## tetragonal FeHfBi<sub>2</sub>O<sub>6</sub> (space group P4mm, no. 99), neutral V<sub>Bi</sub> center, bismuth chemical potential at its upper limit
ML-r2SCAN meta-GGA results
unrelaxed formation energy: 4.54 eV

## orthorhombic TiScAgS<sub>4</sub> (space group Imma, no. 74), neutral V<sub>S</sub> center, sulfur chemical potential at its upper limit
ML-r2SCAN meta-GGA results
unrelaxed formation energy: 3.10 eV

## orthorhombic CdBaOS (space group Cmcm, no. 63), neutral V<sub>Cd</sub> center, cadmium chemical potential at its upper limit
ML-r2SCAN meta-GGA results
unrelaxed formation energy: 4.19 eV

## Ca8IrPd5 (space group I-4), neutral Ca vacancy, Ca-rich
ML-r2SCAN meta-GGA results
unrelaxed formation energy: 2.58 eV

## tetragonal Sc<sub>2</sub>BaAs<sub>2</sub> (space group P4/mmm, no. 123), neutral V<sub>As</sub> center, arsenic chemical potential at its upper limit
ML-r2SCAN meta-GGA results
unrelaxed formation energy: 4.30 eV

## rhombohedral Y<sub>3</sub>Te<sub>4</sub> (space group R-3m, no. 166), neutral V<sub>Y</sub> center, yttrium chemical potential at its upper limit
ML-r2SCAN+rVV10 results
unrelaxed formation energy: 2.49 eV

## orthorhombic IrFeMg (space group Cmcm, no. 63), neutral V<sub>Ir</sub> center, iridium chemical potential at its upper limit
ML-r2SCAN meta-GGA results
unrelaxed formation energy: 2.28 eV

## rhombohedral Fe<sub>2</sub>ZnCu<sub>3</sub>O<sub>8</sub> (space group R-3m, no. 166), neutral V<sub>Zn</sub> center, zinc chemical potential at its upper limit
ML-r2SCAN+U results
unrelaxed formation energy: 5.4 eV